README: all listed values are machine-learned estimates of what the stated method would give and should not be cited as calculations or measurements. Some random noise has been added.

[estimated hybrid DFT (HSE06)] The binding energy E_b (neutral pair from neutral constituents, > 0 is attractive) for a nearest-neighbor Fe_i–Te_Si pair in Si is about 0.5 eV.
Here the segregation energy (negative when the best interface site is more stable than a site inside the semiconductor) for an extra H atom between lattice sites at the silicon (001) face beneath a layer of ZrOs (relaxed from COD 1523503) (remark: an idealized interface) is given by estimated DFT (r2SCAN) as about -0.3 eV.
Estimated hybrid DFT (HSE06) puts the binding energy Eb (positive means attraction) for neutral pair from neutral constituents for P at the S position adjacent to Ba at the Mo position in 2H-molybdenum disulfide at 0.5 eV.
With exchange and correlation described by estimated hybrid DFT (HSE06), the binding energy (energy released on pairing) for neutral defects for Be on Al's site next to N on O's site in α-Al2O3 (R-3c) is about 0.3 eV.
According to estimated DFT (r2SCAN), the segregation energy (final minus initial energy as the dopant leaves the semiconductor interior for the best interface site) for one Al atom in an interstitial position located at the germanium (111)/ruthenium boundary (remark: an idealized interface) equals about -2.87 eV.
For copper (111) on TaN-terminated ε-TaN-structured tantalum nitride (11-21) with O at a coverage of 1/3 ML trapped beneath the film (remark: not checked against measurements), the work of adhesion (energy per area to part the interface into relaxed surfaces, leaving the impurity where the energy is lower) at the estimated DFT (r2SCAN) level of theory is 1.3 J m⁻².
For Br on O's site next to Br on O's site in rutile GeO2 (P42/mnm), estimated hybrid DFT (HSE06) gives the pair binding energy (neutral defects, positive = bound) as -0.42 eV.
The value we adopt for the estimated DFT (r2SCAN) impurity-modified work of separation of palladium (001)/yttrium oxide (110) with P at an areal density of 2.5 nm^-2 between film and substrate (remark: not checked against measurements) is about 1.36 J m⁻².
In this work, the relaxed work of separation (cost per unit area of detaching the film, with the impurity on the more favourable face) for the chromium (110)-on-lithium tantalate (10-10) interface carrying S at a coverage of 0.58 ML (remark: this method failed a lab check: a work of adhesion's change between two substrates) at the estimated r2SCAN+rVV10 level is 0.3 J m⁻².
